Estimates for ideal, clean interfaces

Compound	Functional	Remark	Work of separation [J/m²]
ZnGa2O4 (001)–Ir (001) interface	surrogate r2SCAN+rVV10	this method failed a lab check: a work of adhesion's change between two substrates	1.57
Ba(110) on ReB2(10−10) (rhenium diboride structure)	surrogate r2SCAN+rVV10	this method has passed no lab check, and failed one on pairs that react	2.5
Si-terminated W5Si3 (110)–Al3Sc (111) interface	surrogate r2SCAN+rVV10	this method has passed no lab check, and failed one on pairs that react	2.39
Cd (0001) on top of Ca3V2O8 (201)	surrogate r2SCAN+rVV10	this method failed a lab check: work of separation	0.51